Task: estimate the ML-r2SCAN+D4 result for rhombohedral S3 Se11 V6 W1 (space group R3).
Answer: estimated band gap 0.08 eV

Task: estimate the ML-G0W0 from HSE06 with spin-orbit coupling result for rhombohedral As2 Cd1 P2 Th2 Zn1 (space group R-3m).
Answer: estimated band gap 0.79 eV

Q: What does ML-DFT-r2SCAN give for orthorhombic Ba1 Ca4 K1 Nb8 O24 Sr2 (space group Pmmm)?
A: The formation energy is -3.08 eV/atom.

Q: What does ML-r2SCAN+rVV10 give for monolayer BiOBr on a 1T-TaS2 electrode?
A: The unrelaxed work of separation is 0.24 J/m².

Q: What does ML-RPBE give for the (001) surface plane of orthorhombic Ag3 Rh2 Sr1 (space group Cmcm)?
A: The adsorption energy of CO by RPBE is -1.67 eV.

Q: What does ML-r2SCAN with hybrid band edges give for the amorphous Hf0.7Ge0.3O1.22N0.52/Ge insulator-semiconductor interface (remark: a learned potential made the glass; this method failed a lab check)?
A: The electron barrier is 1.89 eV.

Q: What does ML-r2SCAN on a learned potential's paths give for As vacancy diffusion in cubic As7 Ni1 (space group Fm-3m) (path: the easiest)?
A: The migration barrier is 0.50 eV.

Q: What does ML-r2SCAN with HSE06 band edges give for F vacancy in CsAu2F7 (space group C2/c) (in the growth that favours it most) (remark: further charges may be stable)?
A: The formation energy with Fermi level in mid gap is 0.97 eV.

Task: estimate the ML-r2SCAN+rVV10 result for the (001) surface of Ra5PdHf4O14 (space group P4/m).
Answer: ionization energy 3.40 eV

Q: What does ML-r2SCAN+rVV10 give for monoclinic Au2 Si1 Te3 (space group Cc)?
A: The formation energy is 0.00 eV/atom.

Task: estimate the ML-DFT-r2SCAN result for tetragonal Al8 Ga16 Pb1 Pt1 Y9 (space group P4/mmm).
Answer: plasma frequency 4.16 eV

Task: estimate the ML-DFT-r2SCAN result for monoclinic Ag2 Ca1 F8 Ir1 (space group P2/m).
Answer: estimated band gap 0.12 eV

Q: What does ML-r2SCAN with HSE06 band edges give for ZrGe2 deposited on O-terminated diamond(001) (remark: this method failed a lab check)?
A: The electron barrier is 3.33 eV.

Q: What does ML-r2SCAN+rVV10 give for amorphous Si0.6S0.37Ga0.03 (remark: a learned potential made the glass)?
A: The Young's modulus is 52.2 GPa.

Task: estimate the ML-r2SCAN+rVV10 result for hexagonal K6 Se4 Zn1 (space group P6_3mc).
Answer: estimated band gap 2.13 eV

Task: estimate the ML-r2SCAN+rVV10 result for VCu6Te4WSe4 (space group I-4).
Answer: hole mass 1.10 m_e

Task: estimate the ML-r2SCAN+rVV10 result for La2BiO2(103) (I4/mmm)/PtSn(10-10) (P6_3/mmc) (remark: this method failed a lab check).
Answer: work of separation 1.08 J/m²

Q: What does ML-DFT-r2SCAN give for Pr2ScNbO7 (space group Imma)?
A: The mean electron effective mass is 1.58 m_e.

Task: estimate the ML-r2SCAN+rVV10 with HSE06 band edges result for the Pt2B(0001) (P6_3/mmc)/Al2O3(01-12) (R-3c) interface, lattice match 2 (remark: this method failed a lab check).
Answer: electron barrier 4.39 eV

Task: estimate the ML-DFT-r2SCAN result for hexagonal Ba1 Ga2 (space group P6/mmm).
Answer: phonon-limited resistivity at 300 K 78 μΩ cm

Q: What does ML-DFT-r2SCAN give for the (100) surface plane of cubic Ag13 In14 (space group Im-3m)?
A: The work function is 4.19 eV.

Task: estimate the ML-r2SCAN with HSE06 band edges result for a B-on-Ge substitution (B_Ge) in orthorhombic Ge1 O4 Sr2 (space group Fddd) (growth conditions giving the lowest defect formation energy) (remark: further charges may be stable).
Answer: formation energy with Fermi level in mid gap 0.92 eV

Task: estimate the ML-DFT-HSE06 result for cubic C53 Co1 (space group F-43m).
Answer: formation energy 0.23 eV/atom

Task: estimate the ML-DFT-r2SCAN result for monoclinic Re1 Sb4 V1 (space group Cm).
Answer: bulk modulus 94 GPa